## glassy phosphorus oxynitride (N/(N+O) = 0.46)
ML-r²SCAN+rVV10 results
remark: a learned potential made the glass
material density: 2.83 g/cc

## glassy hafnium magnesium aluminum phosphorus oxynitride (Mg/(Hf+Mg+Al+P) = 0.23, Al/(Hf+Mg+Al+P) = 0.13, P/(Hf+Mg+Al+P) = 0.04, N/(N+O) = 0.22)
ML-r²SCAN+rVV10 results
remark: a learned potential made the glass
material density: 7.56 g/cc

## amorphous Te89Ba11 oxide
ML-r²SCAN+rVV10 results
remark: a learned potential made the glass
material density: 5.55 g/cc

## glassy Hf0.31Ga0.1Te0.59
ML-r²SCAN+rVV10 results
remark: a learned potential made the glass
material density: 7.74 g/cc

## amorphous Nb27Ti56Se17
ML-r²SCAN+rVV10 results
remark: a learned potential made the glass
material density: 5.95 g/cc

## amorphous Si32S60Te8
ML-r²SCAN+rVV10 results
remark: a learned potential made the glass
material density: 2.24 g/cc

## glassy aluminum zirconium oxynitride (Zr/(Al+Zr) = 0.21, N/(N+O) = 0.21)
ML-r²SCAN+rVV10 results
remark: a learned potential made the glass
material density: 3.75 g/cc

## amorphous Ni67N33
ML-r²SCAN results
remark: a learned potential made the glass
material density: 6.97 g/cc

## amorphous Al78La15B7 oxynitride with 12% N
ML-r²SCAN+rVV10 results
remark: a learned potential made the glass
material density: 3.72 g/cc

## glassy P0.48Hf0.45La0.07O2.21
ML-r²SCAN+rVV10 results
remark: a learned potential made the glass
material density: 5.35 g/cc

## glassy aluminum barium lanthanum oxynitride (Ba/(Al+Ba+La) = 0.25, La/(Al+Ba+La) = 0.13, N/(N+O) = 0.5)
ML-r²SCAN+rVV10 results
remark: a learned potential made the glass
material density: 4.43 g/cc

## glassy Ta0.78Sc0.22O2.28
ML-r²SCAN+rVV10 results
remark: a learned potential made the glass
material density: 7.11 g/cc

## amorphous Hf88Sr12 oxynitride with 35% N
ML-r²SCAN+rVV10 results
remark: a learned potential made the glass
material density: 9.16 g/cc

## glassy La0.45Ta0.36Zr0.19O1.96
ML-r²SCAN+rVV10 results
remark: a learned potential made the glass
material density: 6.87 g/cc

## glassy Ge0.58Hf0.28Te0.08Bi0.06O1.97
ML-r²SCAN+rVV10 results
remark: a learned potential made the glass
material density: 5.73 g/cc

## glassy Ge0.13As0.48S0.39
ML-r²SCAN+rVV10 results
remark: a learned potential made the glass
material density: 3.63 g/cc